A fitted model's guesses:

When selenium-site bromine in As₂Se₃ [P2₁/c, no. 14] is calculated with ML-HSE06 (remark: further charges may be stable), the acceptor ionization energy (0/-) is 1.57 eV.
We ran ML-r2SCAN with HSE06 band edges on oxygen-site nitrogen in copper indium oxide (CuInO₂) [P6₃/mmc, no. 194] (remark: further charges may be stable) and found that its acceptor ionization energy (0/-) is 0.66 eV.
When iron-site silver in thulium iron oxide (TmFeO₃) [P6₃cm, no. 185] is calculated with ML-HSE06 (remark: further charges may be stable; 4f levels left out), the acceptor ionization energy (0/-) is 1.22 eV.
We ran ML-DD-RSH-CAM on Zn on As's site in CdZnAs4 [Cc] (remark: further charges may be stable) and found that its acceptor ionization energy (0/-) is 0.84 eV.